Estimates from a network trained on simulations for materials that may not exist (not calculations):

ML-r²SCAN+rVV10 run on stack of two HgAsSe3 monolayers (remark: this method failed a lab check) finished: work of separation = 0.29 J/m²
ML-r²SCAN+rVV10 run on stack of two Sb2Se2S monolayers (remark: this method failed a lab check) finished: work of separation = 0.30 J/m²
ML-r²SCAN+rVV10 run on stack of two FeCl2 monolayers (remark: this method failed a lab check) finished: work of separation = 0.21 J/m²
ML-r²SCAN+rVV10 run on bilayer Nb2CSe2 (remark: this method failed a lab check) finished: work of separation = 0.39 J/m²
ML-r²SCAN+rVV10 run on stack of two GaOI monolayers (remark: this method failed a lab check) finished: work of separation = 0.23 J/m²
ML-r²SCAN+rVV10 run on stack of two V3RhSe8 monolayers (remark: this method failed a lab check) finished: work of separation = 0.37 J/m²
ML-r²SCAN+rVV10 run on stack of two Li3TeS3(SH) monolayers (remark: this method failed a lab check) finished: work of separation = 0.26 J/m²
ML-r²SCAN+rVV10 run on stack of two TaC4O4F(H2O)2 monolayers (remark: this method failed a lab check) finished: work of separation = 0.38 J/m²
ML-r²SCAN+rVV10 run on stack of two AgS2Cl monolayers (remark: this method failed a lab check) finished: work of separation = 0.29 J/m²
ML-r²SCAN+rVV10 run on stack of two MgGa2S4 monolayers (remark: this method failed a lab check) finished: work of separation = 0.25 J/m²
ML-r²SCAN+rVV10 run on stack of two HgAsS3 monolayers (remark: this method failed a lab check) finished: work of separation = 0.30 J/m²
ML-r²SCAN+rVV10 run on bilayer Sr2FeO3Cl (remark: this method failed a lab check) finished: work of separation = 0.35 J/m²
ML-r²SCAN+rVV10 run on bilayer NiCdAsBr (remark: this method failed a lab check) finished: work of separation = 0.33 J/m²
ML-r²SCAN+rVV10 run on stack of two TaSe2Cl2 monolayers (remark: this method failed a lab check) finished: work of separation = 0.23 J/m²
ML-r²SCAN+rVV10 run on 2L-ZrNI (SG 59) (remark: this method failed a lab check) finished: work of separation = 0.26 J/m²
ML-r²SCAN+rVV10 run on stack of two BeBi2S4 monolayers (remark: this method failed a lab check) finished: work of separation = 0.34 J/m²